# Surrogate-model predictions for materials that may not exist (not calculations)

crystal  space group  functional  electron effective mass [mₑ]
KNaAg2F4  R-3m, #166  ML-r²SCAN  0.57
K3SbSeS3  R3c, #161  ML-r2SCAN+rVV10  0.93
Fr3K2AtO6  C2/m, #12  ML-r²SCAN  0.56
Cr4Ga4Co3NiO16  P4122, #91  ML-r2SCAN+U  2.43
Cu(ONa)2  P212121, #19  ML-r²SCAN  11.3
MgSeO4·5H2O  P-1  ML-r2SCAN+rVV10  0.61
Y2BiCoO6  Fm-3m, #225  ML-r²SCAN  1.29
C13H12N2O4S2  P-1, #2  ML-r2SCAN+rVV10  7.3
CsFrLiAlF6  R-3m, #166  ML-r²SCAN  0.45
Pr3MgCu3SnSb6  P1  ML-r2SCAN+rVV10  0.32
K3Li4Si3(BCl4)Cl18  C2/c, #15  ML-r²SCAN  1.68
CsCaYBr6  P312, #149  ML-r2SCAN+rVV10  5.1
Cd3ZnO4  P63/mmc, #194  ML-HSE06 with spin-orbit coupling where it matters, over all directions  0.154
BaBi2S4  P-6, #174  ML-r2SCAN+rVV10  0.39
RbCeO2  R-3m  ML-r2SCAN+U  0.79
Cs2Ir2PaS6  C2/m, #12  ML-r2SCAN+rVV10  1.68
Ba2Ge2Te  I-42d, #122  ML-r2SCAN+rVV10  0.64
Gd3YH20N8F8  P21/m, #11  ML-r2SCAN+rVV10  15.8
SeH6N2OS  P21/c, #14  ML-r2SCAN+rVV10  1.28
NaH23C14N8O7  C2/c, #15  ML-r2SCAN+rVV10  8.1
RbNaSe  Pnma, #62  ML-r2SCAN+rVV10  0.254
CuBe15O16  Cm  ML-r²SCAN  15.6
TlSc3S5  C2/m, #12  ML-r2SCAN+rVV10  1.09
FrEuSb  P4/nmm, #129  ML-r²SCAN  0.47